We used a machine-learned model to estimate what the named method would give for every value below; these are not calculations or measurements. Some random noise has been added.

Based on ML-estimated HSE06, the binding energy (drop in energy from two distant neutral defects to one neutral pair) for a complex of the F_i defect and substitutional Ca at nearest-neighbour separation in Si is estimated at 2.0 eV.
Density functional theory with ML-estimated HSE06 puts the neutral complex binding energy for the Sb_Ge substitutional defect paired with H on a host lattice site at nearest-neighbour distance in germanium at about 1.4 eV.
Property: neutral-interstitial binding energy; system: the complex formed when an interstitial Li atom joins a vacant site bordered by three Si in substitutional positions in Ge (Fd-3m); ML-estimated HSE06 value: 1.51 eV.
Density functional theory with ML-estimated HSE06 puts the defect-pair binding energy (all species neutral, positive for attraction) for a single Sr atom replacing Ge paired with a single Ca atom replacing Si at nearest-neighbour distance in SiGe, ordered as zinc blende (the real alloy is random) at about 2.03 eV.
